Formula, Symmetry, Method, Result
Hf1 Zn9, No. 12, ML-r2SCAN meta-GGA, imaginary part of the dielectric constant due to interband transitions at 2 eV 29
As1 Na1 Te1, No. 148, ML-r2SCAN meta-GGA, highest infrared intensity among the vibrational modes 100 km/mol
Bi2 Ge1 O7 Sr2, No. 4, ML-r2SCAN meta-GGA, hole polaron coupling constant (Froehlich alpha) 6
Au1 Ba1 Si1, No. 186, ML-r2SCAN meta-GGA, K 56 GPa
Y3Ga2Al3, Cmcm, ML-r2SCAN meta-GGA, Pugh's ductility index (B/G) 1.5
Fe1 O3 Rb3, No. 12, ML-r2SCAN+U, maximum ω_LO(Γ) 661 1/cm
Ru1 Tl1 Y2, No. 69, ML-r2SCAN meta-GGA, R at λ = 650 nm 52 %
Ba6 Nb3 O23 P3 Pa1, No. 2, ML-r2SCAN+U, predicted E_g (direct) 0.9 eV